Estimates for ideal, clean interfaces

| Formula | Functional | Remark | Work of separation [J/m²] |
|---|---|---|---|
| Fm-3m scandium monosulfide (100) on a Cmcm niobium monoboride (111) substrate | ML-estimated r2SCAN+rVV10 | - | 2.57 |
| Pmmn Cu3Al (100) on an Im-3m molybdenum (111) substrate | ML-estimated r2SCAN+rVV10 | - | 3.56 |
| Pmmn TaNi3 (100) on a Fm-3m gold (111) substrate | ML-estimated r2SCAN+rVV10 | - | 3.48 |
| P-43m Cu3NbS4(110) on P63/mmc Li3P(10-10) | ML-estimated r2SCAN+rVV10 | - | 1.09 |
| lead (111)/MnP-structured nickel monosilicide (210) | ML-estimated r2SCAN+rVV10 | this method has passed no lab check, and failed one on pairs that react | 1.58 |
| Im-3m cesium (111) on a Cmcm SrSn (010) substrate | ML-estimated r2SCAN+rVV10 | - | 0.24 |
| copper (001)/Pb-terminated tetragonal perovskite-structured lead titanate (100) | ML-estimated r2SCAN+rVV10 | this method failed a lab check: a work of adhesion's change between two substrates | 0.86 |
| Pm-3m ZrRu(100) on Pnma TiSi(210) | ML-estimated r2SCAN+rVV10 | - | 4.11 |
| P4_2/mnm cobalt(II) fluoride (100) on a P4_2/mnm zinc antimonate (100) substrate | ML-estimated r2SCAN+rVV10 | - | 2.11 |
| Fm-3m titanium nitride (100) on a P6_3/mmc dysprosium (10-11) substrate | ML-estimated r2SCAN+rVV10 | - | 2.26 |
| P2/c indium tantalate (010) on a Cmc2_1 disilicon dinitride oxide (110) substrate | ML-estimated r2SCAN+rVV10 | - | 2.85 |
| P4/mmm MnPt(001) on P63/mmc Mg(10-10) | ML-estimated r2SCAN+rVV10 | - | 2.78 |